Estimates from a network trained on simulations

AlHf3Mn8 (P3m1) | ML-r²SCAN | ΔEf -0.15 eV atom⁻¹
Cu3Eu5Y2 (P4mm) | ML-r²SCAN | room-temperature resistivity 60 μΩ·cm
WMoO3S (P-6m2), at 300 K | ML-r2SCAN+rVV10 | kL (no isotope scattering) 100 W/(m·K)
amorphous As66Sr26Y8 oxide | ML-r²SCAN (remark: a learned potential made the glass) | formation energy -2.36 eV atom⁻¹
Au (Im-3m), Si at infinite dilution | ML-r²SCAN | solution enthalpy referenced to the pure solute element 0.94 eV
Si0.58P0.42O0.95N0.84 glass | ML-r2SCAN+rVV10 (remark: a learned potential made the glass) | gravimetric density 2.78 g/cm³
OOsRe3 (P-3m1), (01-12) facet | ML-r²SCAN | specific surface energy 2.65 J/m2
Gd4Hg2O (I4/mmm) | ML-r²SCAN | Drude plasma energy ħΩ_p 1.99 eV